Machine-learning estimates, not calculations

monoclinic TiO(001) on top of tetragonal PdHg(101) | ML-estimated r2SCAN+rVV10 | work per unit area to separate the interface into two free surfaces: 2.11 J m⁻²
tetragonal BaTe$_{3}$(001) on top of tetragonal TmOI(001) | ML-estimated r2SCAN+rVV10 | work per unit area to separate the interface into two free surfaces: 0.18 J m⁻²
cubic AuZn(100) on top of cubic Ca$_{3}$PN(100) | ML-estimated r2SCAN+rVV10 (remark: this method failed a lab check: work of separation) | work per unit area to separate the interface into two free surfaces: 1.65 J m⁻²
cubic TlCl(110) on top of cubic TbNiSb(100) | ML-estimated r2SCAN+rVV10 | work per unit area to separate the interface into two free surfaces: 0.87 J m⁻²
tetragonal Pa(110) on top of cubic Be$_{2}$C(111) | ML-estimated r2SCAN+rVV10 (remark: this method failed a lab check: work of separation) | work per unit area to separate the interface into two free surfaces: 2.5 J m⁻²
Pm-3m TiRe(100) on P42/mnm IrO2(100) | ML-estimated r2SCAN+rVV10 | work per unit area to separate the interface into two free surfaces: 5.51 J m⁻²
cubic ThRh$_{3}$(110) on top of tetragonal AgInS$_{2}$(101) | ML-estimated r2SCAN+rVV10 (remark: this method failed a lab check: work of separation) | work per unit area to separate the interface into two free surfaces: 2.57 J m⁻²
interface between AgMg(110) and Ta$_{2}$O$_{5}$(100) (B-type pentoxide type) | ML-estimated r2SCAN+rVV10 (remark: this method failed a lab check: a work of adhesion's change between two substrates) | reversible work per unit area to separate the interface into two free surfaces: 1.13 J m⁻²
Fm-3m NbC(100) on Pnma ZrGe(110) | ML-estimated r2SCAN+rVV10 | work per unit area to separate the interface into two free surfaces: 1.97 J m⁻²
orthorhombic SrSn(001) on top of monoclinic Co$_{2}$Al$_{9}$(001) | ML-estimated r2SCAN+rVV10 | work per unit area to separate the interface into two free surfaces: 1.57 J m⁻²
interface between Be(0001) and SrMoO$_{3}$(110) (cubic perovskite type) | ML-estimated r2SCAN+rVV10 (remark: this method has passed no lab check, and failed one on pairs that react) | reversible work per unit area to separate the interface into two free surfaces: 2.15 J m⁻²
hexagonal TaS$_{2}$(0001) on top of tetragonal ZrSiSe(001) | ML-estimated r2SCAN+rVV10 | work per unit area to separate the interface into two free surfaces: 0.3 J m⁻²